Estimates, from a fitted model

"Ca1.008Co0.984Fe0.005Mn0.003C2O5.98S0.02","ML-estimated room-temperature thermal conductivity","4.57 W/(m K)"

AgPrTe2 shows an ML-estimated phonon thermal conductivity of around 1.52 W/(m K).